Estimated by a model fitted to DFT

m-HfO2, Sr–Mn complex (Sr(Hf)–Mn(i))
functional: ML-HSE06
remark: shallow levels aren't counted
transition level above valence band (+2/+1): 1.98 eV

alpha-Al2O3 in R-3c, Ca on Al's site next to interstitial F
functional: ML-HSE06
remark: shallow levels aren't counted
transition level above valence band (+1/0): 0.57 eV

Si, Te–Li complex (Te(Si)–Li(i))
functional: ML-HSE06
remark: shallow levels aren't counted
transition level above valence band (+2/+1): 0.34 eV